Crystal, Space group, Theory, Interband ε2 (0.75 eV)
Sr2Ir3PtGa4, P-4m2, ML-DFT-r2SCAN, 44.6
Cu1 Hf1 Pt2, No. 59, ML-DFT-r2SCAN, 22.0
Ag6 In2 Mg1 Y3, No. 63, ML-DFT-r2SCAN, 46.7
MgV4In6, I-42m, ML-DFT-r2SCAN, 34.0